Machine-learning estimates, not calculations

Q: What does ML-predicted r2SCAN+rVV10 give for Nb4O5(201) covered by Sc2C(0001)?
A: The work of separation is 3.1 J/m2.